Machine-learning estimates, not calculations

| crystal | symmetry | case | functional | result |
|---|---|---|---|---|
| monoclinic HfO2 | P21/c | Hf_O-V_O pair | estimated HSE06 | binding energy of the complex formed via Hf_O(+2) + v_O(+2) → Hf_O–v_O(+4) 0.76 eV |
| silicon | - | Cl on Si's site next to interstitial Ni | estimated HSE06 | fixed-charge binding energy (q = +1) 0.49 eV |
| Hf0.5Zr0.5O2 in hafnia's polar orthorhombic form, with Hf and Zr in alternate (001) planes | - | vacancy of Hf next to a vacancy of Hf | ML-estimated HSE06 | binding energy (Fermi level at the conduction band's bottom) -1.38 eV |
| zinc-blende GaAs | - | Si on As's site next to Te on As's site | ML-estimated HSE06 | neutral binding energy 1.63 eV |